# Surrogate-model predictions for known or invented materials

At the ML-r²SCAN level, Si$_2$Ir$_3$Se$_4$ [P2$_1$/c, No. 14] shows a heat of formation of -0.52 eV/atom.
At the ML-r²SCAN level, Te$_8$Ir$_3$Rh$_7$W$_3$ [P$\bar{4}$, No. 81] shows a heat of formation of -0.23 eV/atom.